Estimated by a model fitted to DFT

## 3C-silicon carbide (space group F-43m, cubic), hafnium diffusing interstitially, 1+ charge state
ML-predicted HSE06 results
migration barrier: 1.83 eV